Surrogate-model predictions

| Compound | Theory | Remark | Work of separation [J/m²] |
|---|---|---|---|
| Ni₃Sn₄(001)/manganese bismuth (101̄0) interface | ML-predicted r2SCAN+rVV10 | - | 1.3 |
| Ibam Ti6Ge5(010) on P6/mmm HfB2(10-11) | ML-predicted r2SCAN+rVV10 | - | 3.4 |
| titanium monosilicide (001)/scandium diboride (0001) interface | ML-predicted r2SCAN+rVV10 | - | 3.9 |
| lanthanum yttrium oxide (001)/cuprous oxide (110) interface | ML-predicted r2SCAN+rVV10 | - | 1.8 |
| Pm-3m HoMg(110) on Fm-3m TaN(100) | ML-predicted r2SCAN+rVV10 | - | 2.6 |
| radium(110)/hafnium(101̄0) interface | ML-predicted r2SCAN+rVV10 | - | 1.5 |
| indium monotelluride (111)/yttrium dihydride (110) interface | ML-predicted r2SCAN+rVV10 | - | 1.5 |
| R-3m RbNdO2(0001) on F-43m ZnS(111)B | ML-predicted r2SCAN+rVV10 | - | 0.7 |
| germanium nitride (101̄0)/rhodium(III) sulfide (001) interface | ML-predicted r2SCAN+rVV10 | - | 1.9 |
| SrGa₄(112)/nickel monosilicide (111) interface | ML-predicted r2SCAN+rVV10 | - | 2.2 |
| Ti₃AlN(110)/dititanium nitride (110) interface | ML-predicted r2SCAN+rVV10 | - | 4.5 |
| gallium(111)/iridium(111) interface | ML-predicted r2SCAN+rVV10 | - | 3.8 |
| P63/mmc Co(10-11) on I4/mcm Ta2Ni(110) | ML-predicted r2SCAN+rVV10 | - | 5.3 |
| ditantalum boride (001)/chromium(100) interface | ML-predicted r2SCAN+rVV10 | - | 4.2 |
| P4/mmm TaRu(110) on P4/mmm CuAu(001) | ML-predicted r2SCAN+rVV10 | - | 4 |
| molybdenum diphosphide (010)/KHgF₃(100) interface | ML-predicted r2SCAN+rVV10 | this method failed a lab check: work of separation | 1.5 |
| tantalum(110)/Ca₃SiO(100) interface | ML-predicted r2SCAN+rVV10 | this method failed a lab check: work of separation | 1.2 |
| KPrTe₂(0001)/germanium(111) interface | ML-predicted r2SCAN+rVV10 | - | 0.3 |
| P-62m TaN(10-10) on Fm-3m Rb2Se(110) | ML-predicted r2SCAN+rVV10 | this method failed a lab check: work of separation | 1.4 |
| Sr(001) on V-ended V3Si(001) (A15 structure) | ML-predicted r2SCAN+rVV10 | this method has passed no lab check, and failed one on pairs that react | 1.8 |
| RbTmO₂(101̄4)/K₃OI(110) interface | ML-predicted r2SCAN+rVV10 | - | 0.3 |
| platinum(100)/cubic cadmium sulfide (111)A interface | ML-predicted r2SCAN+rVV10 | this method failed a lab check: work of separation | 2.1 |
| trinickel silicide (111)/titanium trisulfide (001) interface | ML-predicted r2SCAN+rVV10 | this method failed a lab check: work of separation | 1.2 |
| Pd₃S(001)/fcc cobalt(111) interface | ML-predicted r2SCAN+rVV10 | - | 2.9 |
| HfRu(111)/AlB2-type yttrium disilicide (112̄0) interface | ML-predicted r2SCAN+rVV10 | - | 3.9 |
| Co₂AlSi₂(011̄1)/Pt₃Ge(101) interface | ML-predicted r2SCAN+rVV10 | - | 3.3 |
| CoGa₃(001)/barium hydride chloride (101) interface | ML-predicted r2SCAN+rVV10 | this method failed a lab check: work of separation | 1.1 |
| Pm-3m SrTl(100) on Pnma SrRuO3(010) | ML-predicted r2SCAN+rVV10 | - | 4.1 |
| silver subfluoride (011̄1)/AgCu₂PS₄(010) interface | ML-predicted r2SCAN+rVV10 | this method failed a lab check: work of separation | 0.7 |
| hafnium diboride (101̄1)/niobium(110) interface | ML-predicted r2SCAN+rVV10 | - | 4.2 |
| Pm-3n V3Ge(100) on P-3m1 Co2AlSi2(11-20) | ML-predicted r2SCAN+rVV10 | - | 3.5 |
| cadmium metaarsenate (101̄0)/barium telluride (100) interface | ML-predicted r2SCAN+rVV10 | - | 0.9 |